Machine-learning estimates, not calculations

| crystal | theory | remark | result |
|---|---|---|---|
| tetragonal HgCdTe2(001) [zincblende (100)]/cubic CaO(100) stack | ML-r2SCAN+rVV10 | - | separation work 0.44 J/m^2 |
| NiAl(110) in contact with MoO2(−101) (tugarinovite type) | ML-r2SCAN+rVV10 | this method has passed no lab check, and failed one on pairs that react | ideal work of separation (W_sep) 1.79 J/m^2 |
| cubic ZrRu(100)/tetragonal Nb5Se4(110) stack | ML-r2SCAN+rVV10 | - | separation work 2.68 J/m^2 |
| α-Ti3SiC2(10-12)/fcc Co(110) stack | ML-r2SCAN+rVV10 | - | separation work 3.65 J/m^2 |
| Cmcm NbB(001) on I4/mmm In(101) | ML-r2SCAN+rVV10 | - | separation work 2.48 J/m^2 |
| A15 Nb3Te(110)/pyrite-type PdSb2(110) stack | ML-r2SCAN+rVV10 | - | separation work 3.6 J/m^2 |
| fluorite ThO2(110)/cubic BaSnO3(100) stack | ML-r2SCAN+rVV10 | - | separation work 1.56 J/m^2 |
| cubic BaNbO3(100)/monoclinic As2Te3(100) stack | ML-r2SCAN+rVV10 | this method failed a lab check: work of separation | separation work 0.82 J/m^2 |
| RuAl(110) in contact with Sn-terminated Zr2SnC(0001) (211 MAX type) | ML-r2SCAN+rVV10 | this method has passed no lab check, and failed one on pairs that react | ideal work of separation (W_sep) 3.29 J/m^2 |
| Fd-3m Ge(110) on Pnnm InS(100) | ML-r2SCAN+rVV10 | - | separation work 1.02 J/m^2 |
| orthorhombic YGe3(021)/hexagonal Sr(10-10) stack | ML-r2SCAN+rVV10 | - | separation work 1.85 J/m^2 |
| tetragonal Hf2Si(211)/tetragonal Zr3Te(110) stack | ML-r2SCAN+rVV10 | - | separation work 3.71 J/m^2 |
| monoclinic TaSb2(10-1)/orthorhombic LaGaO3(110) stack | ML-r2SCAN+rVV10 | this method failed a lab check: work of separation | separation work 0.66 J/m^2 |
| Pb(001) in contact with Ta-terminated TaN(0001) (tungsten carbide structure) | ML-r2SCAN+rVV10 | this method has passed no lab check, and failed one on pairs that react | ideal work of separation (W_sep) 2.68 J/m^2 |
| hexagonal Re(10-11)/trigonal Ag2BaS2(0001) stack | ML-r2SCAN+rVV10 | this method failed a lab check: work of separation | separation work 1.96 J/m^2 |
| I4/mcm Ir3Si(001) on R-3m Bi2Te2S(0001) | ML-r2SCAN+rVV10 | this method failed a lab check: work of separation | separation work 1.42 J/m^2 |
| hexagonal Re(10-10)/α-B6O(0001) stack | ML-r2SCAN+rVV10 | this method failed a lab check: work of separation | separation work 4.84 J/m^2 |
| tetragonal CuAu(001)/NaCl-type HoS(100) stack | ML-r2SCAN+rVV10 | - | separation work 2.07 J/m^2 |
| cubic Co2MnSi(111)/hexagonal C(0001) stack | ML-r2SCAN+rVV10 | - | separation work 1.04 J/m^2 |
| Pm-3m LuMg(110) on I41/amd TiO2(101) | ML-r2SCAN+rVV10 | this method failed a lab check: work of separation | separation work 2.54 J/m^2 |
| F-43m LuNiSb(100) on P42/mnm MgH2(100) | ML-r2SCAN+rVV10 | - | separation work 1.34 J/m^2 |
| Fm-3m Th(100) on I4/mmm Ba2ZnN2(110) | ML-r2SCAN+rVV10 | this method failed a lab check: work of separation | separation work 1.82 J/m^2 |
| tetragonal TiAl3(112)/trigonal MgAl2C2(0001) stack | ML-r2SCAN+rVV10 | this method failed a lab check: work of separation | separation work 1.53 J/m^2 |
| Im-3m V(100) on Cmmm BiTi8O7(010) | ML-r2SCAN+rVV10 | - | separation work 3.13 J/m^2 |